ML estimates for materials that may not exist (not simulated directly).

We ran ML-DFT-r2SCAN on the (201) facet of KYMo₂O₈ (P1̄) (from the bulk band edges) and found that its ionization potential is 7.70 eV.
We ran ML-r2SCAN+rVV10 on the (001) facet of KBrF (I4/mmm) (from the bulk band edges) and found that its ionization potential is 5.95 eV.